Machine-learning estimates, not calculations

Calculations on Co in interstitial configuration carrying total charge +1 in 4H-SiC with ML-predicted r2SCAN yield a long-range migration barrier of 2.22 eV.